orthorhombic Sc$_2$Pt$_3$Ga$_3$ (Pmmm) / ML-r²SCAN / universal anisotropy index A^U: 1.7
monoclinic germanium monoxide (GeO) (P2$_1$/m) / ML-r²SCAN+rVV10 / universal anisotropy index A^U: 5
Sr2InSbGe (P21/m) / ML-r²SCAN+rVV10 / universal anisotropy index A^U: 1.0
ScMn6Mg (P4/mmm) / ML-r²SCAN / universal anisotropy index A^U: 1.3
orthorhombic Ca$_2$Ac(CO$_3$)$_2$F$_3$ (Pbcn) / ML-r²SCAN / universal anisotropy index A^U: 0.4
monoclinic Ba$_2$TaSe$_5$ (Cm) / ML-r²SCAN+rVV10 / universal anisotropy index A^U: 1.3
tetragonal MgCuF$_4$ (I4/mcm) / ML-r²SCAN / universal anisotropy index A^U: 0.3
trigonal Y$_6$NiSn$_2$S$_{14}$ (P3) / ML-r²SCAN / universal anisotropy index A^U: 0.23
tetragonal Sr$_6$Al$_2$VSn$_9$Ir$_{12}$ (P4/nmm) / ML-r²SCAN / universal anisotropy index A^U: 0.16
tetragonal Fe$_5$Ru$_4$Cu (P4/mmm) / ML-r²SCAN / universal anisotropy index A^U: 0.6
rhombohedral SnAs$_2$ (R-3m) / ML-r²SCAN / universal anisotropy index A^U: 1.4
orthorhombic HfTaNb$_6$ (Amm2) / ML-r²SCAN / universal anisotropy index A^U: 0.6